Surrogate-model predictions

Formula & Symmetry & Case & Method & Result \\
\hline
bixbyite In2O3 & Ia-3 & I on O's site next to interstitial Na & estimated HSE06 & pair binding energy (energy cost of separating the pair) for I(O)^{+1} + Na(i)^{+1} -> (I(O)–Na(i))^{+2} -0.18 eV \\
wurtzite GaN & P63mc & Mo on Ga's site next to P on N's site & surrogate HSE06 & pair binding energy (energy cost of separating the pair) for Fermi energy at mid-gap 0.43 eV \\
beta-Si3N4 & - & complex of an Al-for-Si substitution and a Zr-for-Si substitution (Al(Si)–Zr(Si)) & ML-predicted HSE06 & pair binding energy (energy cost of separating the pair) for neutral pair from neutral constituents 0.07 eV \\
Ge-I & - & complex of substitutional Re and interstitial C (Re(Ge)–C(i)) & ML-predicted HSE06 & pair binding energy (energy cost of separating the pair) for Re(Ge)^{0} + C(i)^{-1} -> (Re(Ge)–C(i))^{-1} 1.54 eV \\
β-Ga2O3 & No. 12 & complex of an As-for-Ga substitution and a W-for-Ga substitution (As(Ga)–W(Ga)) & ML-estimated HSE06 & pair binding energy (energy cost of separating the pair) for neutral pair from neutral constituents 0.1 eV \\
monoclinic HfO2 & - & complex of a La-for-Hf substitution and a P-for-Hf substitution (La(Hf)–P(Hf)) & ML-predicted HSE06 & pair binding energy (energy cost of separating the pair) for La(Hf)^{-1} + P(Hf)^{-1} -> (La(Hf)–P(Hf))^{-2} 0.3 eV \\
rutile GeO2 & P42/mnm & In on Ge's site next to W on Ge's site & ML-estimated HSE06 & pair binding energy (energy cost of separating the pair) for In(Ge)^{-1} + W(Ge)^{+1} -> (In(Ge)–W(Ge))^{0} 0.55 eV \\
α-quartz SiO2 & - & complex of a S-for-O substitution and interstitial F (S(O)–F(i)) & surrogate HSE06 & pair binding energy (energy cost of separating the pair) for S(O)^{0} + F(i)^{-1} -> (S(O)–F(i))^{-1} 0.57 eV \\
diamond cubic Si & No. 227 & complex of interstitial K and interstitial Na (K(i)–Na(i)) & estimated HSE06 & pair binding energy (energy cost of separating the pair) for neutral pair from neutral constituents -0.25 eV \\
α-Al2O3 & R-3c & Ni on Al's site next to Y on Al's site & ML-predicted HSE06 & pair binding energy (energy cost of separating the pair) for Ni(Al)^{+1} + Y(Al)^{0} -> (Ni(Al)–Y(Al))^{+1} 0.32 eV \\
2H-WSe2 & - & complex of a Na-for-W substitution and interstitial Mn (Na(W)–Mn(i)) & ML-predicted HSE06 & pair binding energy (energy cost of separating the pair) for Na(W)^{-3} + Mn(i)^{+1} -> (Na(W)–Mn(i))^{-2} 2.94 eV \\
4H-SiC & - & complex of a Cd-for-Si substitution and a Ti-for-Si substitution (Cd(Si)–Ti(Si)) & ML-HSE06 & pair binding energy (energy cost of separating the pair) for Cd(Si)^{+1} + Ti(Si)^{0} -> (Cd(Si)–Ti(Si))^{+1} 0.03 eV \\
ordered Hf0.5Zr0.5O2 & No. 7 & complex of a S-for-O substitution and a Sr-for-Hf substitution (S(O)–Sr(Hf)), an ordered alloy & surrogate HSE06 & pair binding energy (energy cost of separating the pair) for S(O)^{+4} + Sr(Hf)^{0} -> (S(O)–Sr(Hf))^{+4} 2.98 eV \\
MgO & Fm-3m & Sn on Mg's site next to interstitial H & surrogate HSE06 & pair binding energy (energy cost of separating the pair) for Sn(Mg)^{0} + H(i)^{-1} -> (Sn(Mg)–H(i))^{-1} 0.78 eV \\
hexagonal BN & - & complex of antisite B on the N sublattice and a P-for-B substitution (B(N)–P(B)) & estimated HSE06 & pair binding energy (energy cost of separating the pair) for B(N)^{-1} + P(B)^{0} -> (B(N)–P(B))^{-1} 3.27 eV \\
cubic diamond (C) & - & complex of substitutional Ag and substitutional N (Ag(C)–N(C)) & estimated HSE06 & pair binding energy (energy cost of separating the pair) for Ag(C)^{-2} + N(C)^{+1} -> (Ag(C)–N(C))^{-1} 5.1 eV \\
w-AlN & - & complex of a B-for-Al substitution and interstitial C (B(Al)–C(i)) & ML-estimated HSE06 & pair binding energy (energy cost of separating the pair) for B(Al)^{0} + C(i)^{0} -> (B(Al)–C(i))^{0} 1.86 eV \\
zinc-blende GaAs & No. 216 & complex of a Sc-for-Ga substitution and a Zr-for-Ga substitution (Sc(Ga)–Zr(Ga)) & ML-estimated HSE06 & pair binding energy (energy cost of separating the pair) for neutral pair from neutral constituents 0.03 eV \\
monoclinic ZrO2 & P21/c & Ca on Zr's site next to interstitial N & estimated HSE06 & pair binding energy (energy cost of separating the pair) for Ca(Zr)^{-2} + N(i)^{-1} -> (Ca(Zr)–N(i))^{-3} -0.04 eV \\
rutile TiO2 & No. 136 & complex of a Cl-for-O substitution and interstitial K (Cl(O)–K(i)) & ML-HSE06 & pair binding energy (energy cost of separating the pair) for Fermi energy at mid-gap -0.03 eV \\
wurtzite ZnO & P63mc & Mo on Zn's site next to Re on Zn's site & ML-predicted HSE06 & pair binding energy (energy cost of separating the pair) for neutral pair from neutral constituents -0.12 eV \\
InGaZnO4 & No. 10 & complex of a Be-for-Zn substitution and antisite Ga on the Zn sublattice (Be(Zn)–Ga(Zn)), an ordered alloy & ML-predicted HSE06 & pair binding energy (energy cost of separating the pair) for Be(Zn)^{0} + Ga(Zn)^{+1} -> (Be(Zn)–Ga(Zn))^{+1} 0.07 eV \\